Within ML-DFT-r2SCAN, K2HSeO4·H2O in #2 is found to have an ε_s of 6.0.